* Sc8Cu2In [C2/m]: ML-r²SCAN root-mean-square Fermi velocity 1.72 ×10⁵ m/s
* C15H19NO3 [P21]: ML-r²SCAN ionic dielectric constant ε_ion 1.01
* Nb2NiSe4 [P-3m1]: ML-r2SCAN+rVV10 VLT (10 nm film) 37.6 %
* SrS2O5 [C2/c]: ML-r2SCAN shifted to the HSE06 gap predicted absorption onset relative to the band gap 0.069 eV
* PrSiLaO5 [P31]: ML-r²SCAN elastic modulus (E) 148 GPa
* Ag4TeP [Cm]: ML-r²SCAN ε2^inter(2 eV) 11.0
* Sr2Rh2B [C2/c]: ML-r²SCAN ratio of absorption cross-section to particle volume for a small sphere suspended in water at wavelengths of 700 to 1350 nm 6.73 μm²/μm³
* NaBaSe2 [Cmcm]: ML-r2SCAN+rVV10 predicted minimum direct band gap 1.17 eV